Estimated by a model fitted to DFT

{"formula": "orthorhombic PtGe₂(101) covered by tetragonal PdHg(101)", "xc": "ML-predicted r²SCAN+rVV10", "work of interfacial separation [J/m^2]": 2}
{"formula": "rock-salt ThGe(100) covered by tetragonal Zr₂Si(001)", "xc": "ML-predicted r²SCAN+rVV10", "work of interfacial separation [J/m^2]": 2.9}
{"formula": "cubic CaTe(100) covered by tetragonal AlInAs₂(100) [zincblende (110)]", "xc": "ML-predicted r²SCAN+rVV10", "work of interfacial separation [J/m^2]": 0.3}
{"formula": "Fd-3m LaRh2(111) on Fd-3m Ge(111)", "xc": "ML-predicted r²SCAN+rVV10", "remark": "this method failed a lab check: work of separation", "work of interfacial separation [J/m^2]": 2.4}